Machine-learning estimates for possibly hypothetical materials.

F3Au5 (space group Cmcm) was studied in ML-r2SCAN, where its plasmonic quality factor −ε1/ε2 at 633 nm equals 0.13.
Fe3N2S (space group P63/mmc) was studied in ML-r2SCAN, where its plasmonic quality factor −ε1/ε2 at 633 nm equals 0.12.
PdNi3Y3 (space group Cmcm) was studied in ML-r2SCAN, where its plasmonic quality factor −ε1/ε2 at 633 nm equals 0.13.
Within ML-r2SCAN, In9GaPd9Pt8Rh3 (space group P-62m) is found to have a plasmonic quality factor −ε1/ε2 at 633 nm of 0.27.
Within ML-r2SCAN, PdCAl2 (space group P21) is found to have a plasmonic quality factor −ε1/ε2 at 633 nm of 0.00.
Within ML-r2SCAN, ZnCu2Ba (space group Pmmn) is found to have a plasmonic quality factor −ε1/ε2 at 633 nm of 0.96.
Within ML-r2SCAN, AlAg2Sr (space group R-3m) is found to have a plasmonic quality factor −ε1/ε2 at 633 nm of 1.63.
InIrCa4 (space group P3) was studied in ML-r2SCAN, where its plasmonic quality factor −ε1/ε2 at 633 nm equals 0.49.
Mn2IrAl (space group Pnma) was studied in ML-r2SCAN, where its plasmonic quality factor −ε1/ε2 at 633 nm equals 0.00.
Within ML-r2SCAN, YSeAl3 (space group Pnma) is found to have a plasmonic quality factor −ε1/ε2 at 633 nm of 0.09.
Ir6Co2Mn (space group Cmcm) was studied in ML-r2SCAN, where its plasmonic quality factor −ε1/ε2 at 633 nm equals 0.38.
ScPdV2 (space group P63/mmc) was studied in ML-r2SCAN, where its plasmonic quality factor −ε1/ε2 at 633 nm equals 0.10.